ML estimates for possibly hypothetical materials

Calculations on a cubic InTe(110) contact on cubic GaAs(110) with ML-r2SCAN+rVV10 with HSE06 band edges (remark: this method failed a lab check) yield an n-type Schottky barrier height of 0.81 eV.
Calculations on rhombohedral Pt₃Te₄(0001) on W(100) [Im3̄m] with ML-r2SCAN+rVV10 (remark: this method failed a lab check) yield a W_sep of 2.67 J/m^2.
With ML-HSE06 with spin–orbit coupling, we obtain for the junction between In₀.₁₈₇₅Al₀.₁₈₇₅Ga₀.₆₂₅As₀.₅Sb₀.₅ and Cd₀.₄₃₇₅Mg₀.₅₆₂₅Se₀.₇₅Te₀.₂₅ (substrate: GaSb(110)) (remark: this method failed a lab check) a valence-band edge of In₀.₁₈₇₅Al₀.₁₈₇₅Ga₀.₆₂₅As₀.₅Sb₀.₅ above that of Cd₀.₄₃₇₅Mg₀.₅₆₂₅Se₀.₇₅Te₀.₂₅ of 1.35 eV.
With ML-r²SCAN, we obtain for CaPt₂Si (calcium platinum silicide) (space group P6₃/mmc) a ΔE_f of -1.01 eV per atom.